P63/mmc Os(0001) on F-43m ScNiSb(110) | ML-r2SCAN+rVV10 (remark: this method failed a lab check) | work of separation: 3.69 J/m²
hexagonal Pt2Ge(11-21)/fcc Pt(111) | ML-r2SCAN+rVV10 (remark: this method failed a lab check) | work of separation: 3.57 J/m²
hexagonal InGaO3(10-12)/cubic PbS(111) | ML-r2SCAN+rVV10 (remark: this method failed a lab check) | work of separation: 0.60 J/m²
hexagonal Al5C3N(0001)/rhombohedral Bi2GeTe4(0001) | ML-r2SCAN+rVV10 (remark: this method failed a lab check) | work of separation: 0.38 J/m²
tetragonal TaO2(100)/SiO2(110) [I-42d] | ML-r2SCAN+rVV10 (remark: this method failed a lab check) | work of separation: 2.36 J/m²
monoclinic HgCdO2(11-1)/cubic PbS(110), fit 4 | ML-r2SCAN+rVV10 (remark: this method failed a lab check) | work of separation: 0.64 J/m²
rutile IrO2(100)/hexagonal NbN(10-10) | ML-r2SCAN+rVV10 (remark: this method failed a lab check) | work of separation: 2.53 J/m²
rhombohedral Ni3S2(10-11)/hexagonal MoTe2(0001) | ML-r2SCAN+rVV10 (remark: this method failed a lab check) | work of separation: 0.49 J/m²
cubic MgSe2(110)/orthorhombic Si2N2O(110) | ML-r2SCAN+rVV10 (remark: this method failed a lab check) | work of separation: 1.20 J/m²
rhombohedral TlSbTe2(0001)/monoclinic LaVO4(001) | ML-r2SCAN+rVV10 (remark: this method failed a lab check) | work of separation: 0.28 J/m²
cubic IrP3(110)/orthorhombic GeSe(001) | ML-r2SCAN+rVV10 (remark: this method failed a lab check) | work of separation: 1.24 J/m²
rhombohedral YI3(0001)/cubic Si(111) | ML-r2SCAN+rVV10 (remark: this method failed a lab check) | work of separation: 0.43 J/m²
L12 NbIr3(100)/antifluorite Ir2P(100) | ML-r2SCAN+rVV10 (remark: this method failed a lab check) | work of separation: 6.60 J/m²
monoclinic XeF4(10-2)/cubic TbHg(110) | ML-r2SCAN+rVV10 (remark: this method failed a lab check) | work of separation: 5.54 J/m²
cubic LaPb3(100)/cubic Cu3TaS4(110) | ML-r2SCAN+rVV10 (remark: this method failed a lab check) | work of separation: 1.12 J/m²
Pm-3m RuAl(100) on P-3m1 Ta2C(0001) | ML-r2SCAN+rVV10 (remark: this method failed a lab check) | work of separation: 6.54 J/m²
rhombohedral Sb2Te3(0001)/cubic Xe(111) | ML-r2SCAN+rVV10 (remark: this method failed a lab check) | work of separation: 0.15 J/m²
cubic CaO(100)/pyrochlore Gd2Ti2O7(100) | ML-r2SCAN+rVV10 (remark: this method failed a lab check) | work of separation: 1.02 J/m²
bcc Na(100)/hexagonal AlB2(0001), fit 3 | ML-r2SCAN+rVV10 (remark: this method failed a lab check) | work of separation: 1.82 J/m²
P42/mnm TiO2(100) on Pn-3m SiC2N4(100), fit 2 | ML-r2SCAN+rVV10 (remark: this method failed a lab check) | work of separation: 1.32 J/m²
cubic ScNiSb(110)/1T-PtTe2(0001) | ML-r2SCAN+rVV10 (remark: this method failed a lab check) | work of separation: 1.16 J/m²
cubic SrTiO3(100)/cubic CeO2(110), fit 2 | ML-r2SCAN+rVV10 (remark: this method failed a lab check) | work of separation: 1.65 J/m²
Fm-3m Al(110) on Cmc21 SrBi2Ta2O9(100) | ML-r2SCAN+rVV10 (remark: this method failed a lab check) | work of separation: 2.42 J/m²
trigonal SiO2(10-10)/monoclinic CoGe(100), fit 4 | ML-r2SCAN+rVV10 (remark: this method failed a lab check) | work of separation: 2.22 J/m²
fcc Rh(111)/chalcopyrite AgInTe2(110) | ML-r2SCAN+rVV10 (remark: this method failed a lab check) | work of separation: 2.07 J/m²
P63cm GdInO3(11-20) on F-43m GaAs(100) | ML-r2SCAN+rVV10 (remark: this method failed a lab check) | work of separation: 1.22 J/m²
Fm-3m Cu(111) on F-43m ZnTe(100) | ML-r2SCAN+rVV10 (remark: this method failed a lab check) | work of separation: 1.34 J/m²
B2 ErMg(100)/rhombohedral RbPrSe2(10-14), fit 2 | ML-r2SCAN+rVV10 (remark: this method failed a lab check) | work of separation: 0.95 J/m²
cubic CdTe(110)/cubic InAs(100), fit 2 | ML-r2SCAN+rVV10 (remark: this method failed a lab check) | work of separation: 0.75 J/m²
monoclinic HfSe3(10-1)/tetragonal WO3(001) | ML-r2SCAN+rVV10 (remark: this method failed a lab check) | work of separation: 0.39 J/m²
hexagonal Mg(0001)/scheelite-type HfGeO4(112) | ML-r2SCAN+rVV10 (remark: this method failed a lab check) | work of separation: 2.26 J/m²
tetragonal HfSiS(001)/413 MAX phase AlTi4N3(0001) | ML-r2SCAN+rVV10 (remark: this method failed a lab check) | work of separation: 2.85 J/m²